# Surrogate-model predictions for materials that may not exist

Task: estimate the ML-r2SCAN+rVV10 result for Sb(0001) bonded to fluorite-type CaF2(111) (remark: this method failed a lab check).
Answer: θc 108 °